Estimates, from a fitted model

# ML-estimated average atomic volume [Å³]; ML-estimated formation enthalpy [eV/atom]; ML-estimated Young's modulus [GPa]; ML-estimated bulk modulus [GPa]
RbEu3ClF9 (#186) = 15.7, -3.80, 67, 57
gallium palladium oxide (GaPd2O) = 13.1, -0.98, 113, 152
RbDyP4O12 = 13.9, -2.78, 69, 47.1
LaBaPt3 intermetallic = 23, -1.01, 93, 93
zinc cadmium selenide (Zn0.96Cd0.04Se) = 23, -0.85, 73, 63
Ce3Sb5Ni6 = 19.3, -0.75, 120, 95
chromium aluminum oxide (Cr3AlO) = 11.8, -0.80, 216, 161
Fe2Ge5B4S18 = 20, -0.52, 57, 40.0
Y3Cu9(OH)19I8 = 14.3, -1.21, 40.0, 34.6
CuB5C4N2OF2 = 10.9, -1.00, 92, 60
KCu3Se2O9Br = 14.8, -0.99, 55, 43.2
In3CuH7Cl3O = 16.1, -0.54, 20.4, 18.0
rubidium gadolinium silver sulfide (RbGd2AgS4) = 25, -1.82, 66, 53
niobium bismuth selenide (Nb2Bi4Se11) (#2) = 26, -0.50, 44.8, 35.1
strontium lutetium silver telluride (SrLuAgTe3) (#63) = 30, -1.29, 51, 40.1
thallium aluminum zirconium selenide (TlAlZr2Se6) = 27, -1.25, 43.0, 29.2
TlBiTeS (#166) = 30, -0.32, 49.3, 36.5
PtCdI2O = 26, -0.61, 34.3, 31.7
R-3c EuGaN2 = 13.4, -1.04, 197, 158
YbBS3 = 19.2, -1.36, 70, 58
tantalum iridium oxide (Ta2IrO4) = 12.0, -2.26, 221, 243
CoH5TbClO5 (#62) = 10.4, -1.67, 63, 52
Sr3LuAl3O9 = 14.2, -3.48, 139, 107
I4/mmm KH3Au = 15.4, -0.14, 24.5, 16.1